Machine-learning estimates, not calculations

Q: What does ML-estimated r2SCAN+rVV10 give for Rh(111) on Si3N4(10−10) (α-silicon nitride structure) (remark: this method failed its lab check)?
A: The work of separation is 2.82 J/m².

Q: What does ML-estimated r2SCAN+rVV10 give for Pd₇Se₂(001) (P2₁/c) on bismuth telluride (0001) (R-3m) (remark: this method failed a lab check: work of separation)?
A: The work of separation is 1.02 J/m².

Q: What does ML-estimated r2SCAN+rVV10 give for PtAl(110) (P2₁3) on VNi₃(112) (I4/mmm)?
A: The work of separation is 3.69 J/m².

Task: estimate the ML-estimated r2SCAN+rVV10 result for Sr₄As₂O(001) (I4/mmm) on gallium germanium telluride (0001) (R-3m).
Answer: work of separation 0.39 J/m²

Q: What does ML-estimated r2SCAN+rVV10 give for Pm-3m PrHg(110) on Fm-3m Ag(100)?
A: The work of separation is 1.91 J/m².

Task: estimate the ML-estimated r2SCAN+rVV10 result for niobium-tin(100) (Pm-3n) on hafnium monosilicide (210) (Pnma).
Answer: work of separation 3.61 J/m²

Task: estimate the ML-estimated r2SCAN+rVV10 result for dihafnium sulfide (0001) (P6₃/mmc) on titanium dioxide (100) (P4₂/mnm) (remark: this method failed a lab check: work of separation).
Answer: work of separation 3.12 J/m²

Task: estimate the ML-estimated r2SCAN+rVV10 result for R-3m RbSmSe2(0001) on R-3m RbNdSe2(0001).
Answer: work of separation 1.09 J/m²

Task: estimate the ML-estimated r2SCAN+rVV10 result for C2/m Ni3Sn4(100) on I4/mmm Sr3Ti2O7(001) (remark: this method failed a lab check: work of separation).
Answer: work of separation 1.52 J/m²

Task: estimate the ML-estimated r2SCAN+rVV10 result for scandium digermanide (001) (Cmcm) on iron(110) (Im-3m).
Answer: work of separation 3.18 J/m²

Task: estimate the ML-estimated r2SCAN+rVV10 result for ThGe(100) (Fm-3m) on barium zinc fluoride (010) (Cmc2₁) (remark: this method failed a lab check: work of separation).
Answer: work of separation 0.85 J/m²

Task: estimate the ML-estimated r2SCAN+rVV10 result for LaMg(110) (Pm-3m) on molybdenum monoboride (001) (I4₁/amd).
Answer: work of separation 3.08 J/m²